monolayer HfS2 in contact with Tl(0001) by ML-r2SCAN+rVV10 → ideal work of separation (unrelaxed) 0.56 J m⁻²
NiTlNaCl6 (space group #163) by ML-r2SCAN+U → CBM effective mass 1.92 m₀